Surrogate-model predictions

polar orthorhombic HfO2, nearest-neighbour pair of Ti occupying one Hf site and the W-on-Hf substitution by surrogate HSE06 -> binding energy when E_F lies at the host's own trapped hole's level -0.02 eV
wurtzite GaN, Fe_Ga-Hf_Ga complex by estimated HSE06 -> energy lowering upon pairing, Fe_Ga(-1) + Hf_Ga(+1) → Fe_Ga–Hf_Ga(0) 0.7 eV